compound & space group & method & result \\
\hline
Pt₃Si(101̄) (C2/m) on In₄Sn₃O₁₂(100) (P1̄) & - & ML-r2SCAN+rVV10 & dipole-induced potential shift at the interface 0.18 eV \\
Ba2Pd6GeB & R-3m & ML-DFT-r2SCAN & elastic tensor component C11 129 GPa \\